Machine-learning estimates, not calculations

film of KLuS₂(10-11) (R-3m) on Sm₂O₂Se(01-11) (P-3m1)
functional: ML-predicted r²SCAN+rVV10
work of separation: 0.66 J/m2

film of NdZn(111) (Pm-3m) on NiSi₂(111) (Fm-3m)
functional: ML-predicted r²SCAN+rVV10
work of separation: 2.65 J/m2

P4/mmm NbIr(110) on Im-3m Nb(110)
functional: ML-predicted r²SCAN+rVV10
work of separation: 4.9 J/m2

film of MoSi₂(001) (I4/mmm) on Pt₂Ge₃(001) (Pnma)
functional: ML-predicted r²SCAN+rVV10
work of separation: 2.29 J/m2

P6/mmm LaGa2(10-12) on Cmc21 BaZnF4(010)
functional: ML-predicted r²SCAN+rVV10
remark: this method failed a lab check: work of separation
work of separation: 0.73 J/m2

film of NiSb₂(110) (Pnnm) on Pb(100) (Fm-3m)
functional: ML-predicted r²SCAN+rVV10
work of separation: 1.22 J/m2

I4/mmm Gd2BiO2(001) on Pm-3m Ca3PN(110)
functional: ML-predicted r²SCAN+rVV10
remark: this method failed a lab check: work of separation
work of separation: 1.63 J/m2

F-43m BN(100) on Fm-3m CaS(100)
functional: ML-predicted r²SCAN+rVV10
work of separation: 0.81 J/m2